| compound | space group | method | m<sub>e</sub>* [mₑ] |
|---|---|---|---|
| triclinic C<sub>30</sub>H<sub>30</sub>CoBr<sub>4</sub>O<sub>10</sub> | P-1 | ML-r²SCAN+rVV10 | 13.0 |
| orthorhombic ordered Ba<sub>1.5</sub>SrCa<sub>0.5</sub>CePo<sub>2</sub>O<sub>9</sub> | Amm2 | ML-DFT-r2SCAN | 20.3 |
| LaAlWO6 | P312 | ML-DFT-r2SCAN | 1.45 |
| monoclinic C<sub>30</sub>H<sub>24</sub>O<sub>4</sub>As<sub>2</sub> | P2<sub>1</sub>/m | ML-r²SCAN+rVV10 | 4.3 |
| Ca10H10Cl2HgN6O2 | P-1 | ML-r²SCAN+rVV10 | 1.11 |
| triclinic lanthanum copper indium oxide LaCu<sub>2</sub>InO<sub>5</sub> | P-1 | ML-DFT-r2SCAN | 3.8 |
| monoclinic strontium zinc iron oxide Sr<sub>2</sub>Zn<sub>4</sub>Fe<sub>3</sub>O<sub>9</sub> | Cm | ML-r²SCAN+U | 0.39 |
| rhombohedral PaHTeS | R3m | ML-r²SCAN+rVV10 | 7.1 |
| NaPdRhO4 | Imma | ML-DFT-r2SCAN | 1.07 |
| monoclinic Co<sub>3</sub>Ta<sub>2</sub>Sr<sub>3</sub>Sb<sub>4</sub>O<sub>21</sub> | C2/m | ML-DFT-r2SCAN | 0.51 |
| triclinic BaCuO<sub>4</sub> | P-1 | ML-DFT-r2SCAN | 4.5 |
| orthorhombic strontium scandium indium telluride Sr<sub>2</sub>ScInTe<sub>5</sub> | Cmc2<sub>1</sub> | ML-r²SCAN+rVV10 | 0.47 |
| MnC6N2H4Br2 | P21 | ML-r²SCAN+rVV10 | 6.8 |
| triclinic titanium tin fluoride TiSn<sub>3</sub>F<sub>12</sub> | P-1 | ML-DFT-r2SCAN | 10.7 |
| tetragonal thallium mercury iodide TlHgI | P4/nmm | ML-r²SCAN+rVV10 | 0.257 |
| cubic Sr<sub>47</sub>Si<sub>14</sub>As<sub>3</sub>N<sub>7</sub>F<sub>8</sub> | Fm-3m | ML-r²SCAN+rVV10 | 0.35 |
| monoclinic RuCuLaRhO<sub>6</sub> | Pc | ML-DFT-r2SCAN | 4.4 |
| NaLiBrF | P-6m2 | ML-r²SCAN+rVV10 | 0.44 |
| monoclinic SrSSe<sub>3</sub> | P2<sub>1</sub>/c | ML-r²SCAN+rVV10 | 0.83 |
| triclinic K<sub>2</sub>CuS<sub>2</sub>O<sub>8</sub> | P-1 | ML-DFT-r2SCAN | 26.4 |
| cubic ordered KIn<sub>0.5</sub>Ga<sub>0.5</sub>Sn<sub>2</sub> | Fm-3 | ML-r²SCAN+rVV10 | 0.189 |
| LaCeMn2Sb2O2 | P4mm | ML-DFT-r2SCAN | 2.72 |
| Zn3SeS2 | Fdd2 | ML-r²SCAN+rVV10 | 0.176 |
| triclinic K<sub>3</sub>P<sub>2</sub>SeO<sub>5</sub> | P-1 | ML-r²SCAN+rVV10 | 1.90 |